Rough figures, taken from calculations and perturbed at random

{"compound": "Si2N2O", "system": "Al_i^+3, orthorhombic", "method": "approximate r2SCAN", "kinetic barrier to long-range diffusion (along [0 0 1]) [eV]": 1.26}
{"compound": "GaAs", "system": "diffusing B interstitials in charge state -1, zinc-blende", "method": "approximate r2SCAN", "diffusion barrier (in all three dimensions) [eV]": 0.9}
{"compound": "polar orthorhombic HfO2", "system": "complex of substitutional N on the O site and Ta on the Hf sublattice at nearest-neighbour separation", "method": "approximate HSE06", "association energy for N_O(-1) + Ta_Hf(+1) → N_O–Ta_Hf(0) [eV]": 0.67}
{"compound": "SiGe, ordered as zinc blende (the real alloy is random)", "system": "nearest-neighbor pair of a missing Ge atom and As in place of one Si atom", "method": "approximate HSE06", "remark": "As_Si–v_Ge(0) can rearrange into a lower defect; v_Ge(-1) can rearrange into a lower defect", "binding energy (positive if they attract) (As_Si(+1) + v_Ge(-1) → As_Si–v_Ge(0)) [eV]": 1.02}
{"compound": "TiN", "space_group": "Fm-3m", "system": "Co hopping via vacancies, rock-salt, on Ti's site, paired with a vacancy of Ti", "method": "approximate r2SCAN", "remark": "The lowest form has the vacancy as far from the guest as the definition allows, so they may repel, and be kept together only by the definition", "diffusion barrier (in all three dimensions) [eV]": 2.75}
{"compound": "rutile SnO2", "system": "Ga on Sn's site next to N on O's site", "method": "approximate HSE06", "remark": "Ga_Sn–N_O(+4) may not be converged; Ga_Sn–N_O(+3) has rearranged away from the named sites", "+4/+3 thermodynamic level (from VBM) [eV]": 0.8}
{"compound": "CaF2", "space_group": "Fm-3m", "system": "N interstitial carrying total charge -1, fluorite-type, unpaired electrons: 2", "method": "approximate r2SCAN", "migration barrier (in all three dimensions) [eV]": 0.4}
{"compound": "β-Si3N4", "system": "single Ge atom replacing Si adjacent to C on the Si sublattice", "method": "approximate HSE06", "binding energy (Fermi level at mid-gap) [eV]": 0.1}